Surrogate-model predictions

{"formula": "α-Al2O3", "sg": "R-3c", "case": "Ba on Al's site next to W on Al's site", "xc": "ML-HSE06", "remark": "shallow levels aren't counted", "double acceptor level (2−/−) above Ev [eV]": 6.94}
{"formula": "monoclinic HfO2", "sg": "P21/c", "case": "As on O's site next to Sn on Hf's site", "xc": "surrogate HSE06", "remark": "shallow levels aren't counted", "transition level (3−/−) above Ev [eV]": 4.9}